Rough figures, taken from calculations and perturbed at random

We ran approximate HSE06 on Ba on the Hf sublattice with one Ba atom in place of a host Hf atom as its nearest neighbour in monoclinic HfO2 (remark: the host may rearrange around Ba_Hf(0)) and found that its binding energy (positive if they attract) (between neutral defects) is 2.68 eV. When a single Li atom replacing Ga in the first coordination shell of one Al atom in place of a host Ga atom in wurtzite GaN is calculated with approximate HSE06, the binding energy in the neutral charge state is 0.13 eV. We ran approximate HSE06 on a nearest-neighbor pair of a F_i interstitial and B at a C site in 4H-SiC and found that its binding energy (positive if they attract) (B_C(+1) + F_i(+1) → B_C–F_i(+2)) is 2.23 eV. When the first-neighbour pair formed by F substituting for O and Si on the Hf sublattice in Hf0.5Zr0.5O2 in hafnia's polar orthorhombic form, with Hf and Zr in alternate (001) planes is calculated with approximate HSE06 (remark: some electrons of F_O–Si_Hf(-5) may be the host's own; F_O–Si_Hf(-5) may not be converged; some electrons of Si_Hf(-2) may be the host's own), the binding energy when E_F lies at the conduction band's bottom is 0.78 eV.